Surrogate-model predictions

1. monoclinic Ga2O3, nearest-neighbour configuration of substitutional Sc on the Ga site and substitutional Ge on the Ga site: ML-HSE06 neutral binding energy 0.04 eV
2. monoclinic HfO2, In on Hf's site next to La on Hf's site: surrogate HSE06 binding energy associated with In_Hf(0) + La_Hf(0) → In_Hf–La_Hf(0) 1.25 eV
3. theta-Al2O3, O on Al's site next to a vacancy of Al: ML-estimated HSE06 energy lowering upon pairing, O_Al(+1) + v_Al(0) → O_Al–v_Al(+1) 1.38 eV
4. 4H-SiC [P63mc], complex of Ti substituting for Si and a Zn atom occupying a C site: ML-estimated HSE06 binding energy (positive if they attract) (Ti_Si(0) + Zn_C(-2) → Ti_Si–Zn_C(-2)) 0.55 eV
5. silicon, complex of gold in place of one silicon atom and a cobalt atom at an interstitial site: ML-predicted HSE06 fixed-charge binding energy (q = +1) 0.65 eV